ML-r2SCAN+rVV10 predicts that 1L PbI2 in contact with Ti3C2Cl2 has a unrelaxed work of separation of 0.19 J/m².
ML-r2SCAN+rVV10 gives 1L ZrS2 in contact with Mg(0001) a unrelaxed work of separation of 1.10 J/m².